orthorhombic KNaLa2H16N8 (Imma) was studied in ML-r2SCAN shifted to the HSE06 gap, where its 589 nm absorption coefficient due to k-conserving transitions equals 0 per μm.

Within ML-r2SCAN shifted to the HSE06 gap + spin-orbit coupling, rhombohedral Ba2BiTaTe6 (R-3) is found to have an ideal solar conversion efficiency of a 0.5 micron thick PV cell without phonon-assisted absorption of 14 %.